Estimates for ideal, clean interfaces

* Pm-3m YPd3(111) on Pm-3m SrMg(110): ML-r²SCAN+rVV10 work of separation 2.1 J m-2
* LaCuO2(01-12) grown on Si(100): ML-r²SCAN+rVV10 work of separation 1.9 J m-2
* ZnSb2O6(101) grown on ZnPtF6(01-12): ML-r²SCAN+rVV10 work of separation 1 J m-2
* HfSiS(001) grown on Na2Te(111): ML-r²SCAN+rVV10 (remark: this method failed a lab check: work of separation) work of separation 0.3 J m-2
* SrAg5(11-21) grown on BiGaO3(100): ML-r²SCAN+rVV10 (remark: this method failed a lab check: work of separation) work of separation 1.2 J m-2
* Ru5Si3(110) grown on YScO3(100): ML-r²SCAN+rVV10 (remark: this method failed a lab check: work of separation) work of separation 1.6 J m-2
* body-centered cubic W(110) grown on InSe(0001) (P-6m2): ML-r²SCAN+rVV10 (remark: this method failed a lab check: work of separation) work of separation 1.5 J m-2
* GaAs(100) grown on K2PtS2(001): ML-r²SCAN+rVV10 work of separation 0.3 J m-2
* Pt3Sn(111)/Al2O3(01−12) (corundum type) interface: ML-r²SCAN+rVV10 (remark: this method failed a lab check: a work of adhesion's change between two substrates) work of separation 1.1 J m-2
* KDyS2(10-11) grown on GeSe(100): ML-r²SCAN+rVV10 work of separation 0.4 J m-2
* Cu2ZnGeSe4(001) grown on AgCl(100): ML-r²SCAN+rVV10 work of separation 0.7 J m-2
* BaO(100) grown on CaH2(011): ML-r²SCAN+rVV10 work of separation 0.7 J m-2
* LaH2(111) grown on CaMg2Bi2(0001): ML-r²SCAN+rVV10 (remark: this method failed a lab check: work of separation) work of separation 1 J m-2
* MgO(100) grown on GeS(100): ML-r²SCAN+rVV10 work of separation 0.4 J m-2
* PdSi(111) grown on AlInN2(010) [wurtzite (10-10)]: ML-r²SCAN+rVV10 (remark: this method failed a lab check: work of separation) work of separation 2.6 J m-2
* Fm-3m HoS(100) on Pca21 PtGeSe(010): ML-r²SCAN+rVV10 (remark: this method failed a lab check: work of separation) work of separation 1.4 J m-2
* Fm-3m LaS(100) on Pm-3m Ca3SnO(100): ML-r²SCAN+rVV10 (remark: this method failed a lab check: work of separation) work of separation 0.8 J m-2
* Pm-3m Ti3AlN(100) on Pbam PbZrO3(001): ML-r²SCAN+rVV10 (remark: this method failed a lab check: work of separation) work of separation 3 J m-2
* AgMg(110)/In2O3(11−20) (corundum type) interface: ML-r²SCAN+rVV10 (remark: this method failed a lab check: a work of adhesion's change between two substrates) work of separation 1.7 J m-2
* P63/mmc AuSn(10-11) on P63/mmc V2AlC(10-10): ML-r²SCAN+rVV10 work of separation 1.8 J m-2
* V5Si3(100) grown on FeF2(001): ML-r²SCAN+rVV10 (remark: this method failed a lab check: work of separation) work of separation 2.7 J m-2
* Sr2TiO4(001) grown on PaOBr3(10-1): ML-r²SCAN+rVV10 work of separation 0.3 J m-2
* Mo(111) grown on TaP(101): ML-r²SCAN+rVV10 work of separation 3.9 J m-2
* V(100) grown on VNi3(112): ML-r²SCAN+rVV10 work of separation 4.5 J m-2